{"compound": "monoclinic Mg2Po3O8", "space_group": "C2/c", "method": "ML-r2SCAN + spin-orbit coupling", "conduction spin splitting coefficient α [eV Å]": 0.0000}
{"compound": "orthorhombic Mg2ZnSe2S", "space_group": "Cmc21", "method": "ML-r2SCAN + spin-orbit coupling", "conduction spin splitting coefficient α [eV Å]": 0.0620}
{"compound": "rhombohedral Hg3HfO2Br6", "space_group": "R-3m", "method": "ML-r2SCAN + spin-orbit coupling", "conduction spin splitting coefficient α [eV Å]": 0.0000}
{"compound": "monoclinic Ag2ThCl8", "space_group": "C2/m", "method": "ML-r2SCAN + spin-orbit coupling", "conduction spin splitting coefficient α [eV Å]": 0.0000}
{"compound": "monoclinic Ag2HfO3", "space_group": "C2/c", "method": "ML-r2SCAN + spin-orbit coupling", "conduction spin splitting coefficient α [eV Å]": 0.0000}
{"compound": "trigonal FrYCr2O8", "space_group": "P-3m1", "method": "ML-r2SCAN + spin-orbit coupling", "conduction spin splitting coefficient α [eV Å]": 0.0000}
{"compound": "Ba2P2Se6", "space_group": "R-3", "method": "ML-r2SCAN + spin-orbit coupling", "conduction spin splitting coefficient α [eV Å]": 0.0000}
{"compound": "triclinic MgAg3I2BrF2", "space_group": "P-1", "method": "ML-r2SCAN + spin-orbit coupling", "conduction spin splitting coefficient α [eV Å]": 0.0000}
{"compound": "tetragonal Cs7RePb7I10Cl14", "space_group": "P4/mbm", "method": "ML-r2SCAN + spin-orbit coupling", "conduction spin splitting coefficient α [eV Å]": 0.0000}
{"compound": "triclinic P14H10ClNS", "space_group": "P-1", "method": "ML-r2SCAN + spin-orbit coupling", "conduction spin splitting coefficient α [eV Å]": 0.0000}
{"compound": "cubic cesium oxide", "space_group": "Fm-3m", "method": "ML-r2SCAN + spin-orbit coupling", "conduction spin splitting coefficient α [eV Å]": 0.0000}
{"compound": "orthorhombic Cu2ZnGeO4", "space_group": "Pmn21", "method": "ML-r2SCAN + spin-orbit coupling", "conduction spin splitting coefficient α [eV Å]": 0.0855}